ML-r2SCAN meta-GGA predicts that Sc3HgAlSe7 (space group #173) has a mean energy of the longitudinal polar phonons of 26.7 meV.

ML-HSEsol gives HgNbO3 (space group #2) an estimated minimum direct energy gap of 3.18 eV.

ML-r2SCAN meta-GGA predicts that Nb3GeC (space group Cmcm) has a R at λ = 550 nm of 52.2 %.

ML-r2SCAN meta-GGA gives SrSc2W2Sb (space group #63) a hyperbolic bandwidth of 0.004 eV.